{"formula": "Ag6Mg2SnSe6", "sg": "R-3", "xc": "ML-r²SCAN", "bulk elastic modulus [GPa]": 58}
{"formula": "Si3Te5Se", "sg": "P21/c", "xc": "ML-r²SCAN", "bulk elastic modulus [GPa]": 13.0}